Surrogate-model predictions for known or invented materials (not simulated directly).

With ML-DFT-r2SCAN, we obtain for trigonal Ca14CdCu21Si29Au12 (#157) a Re ε_r at 633 nm wavelength of 2.2.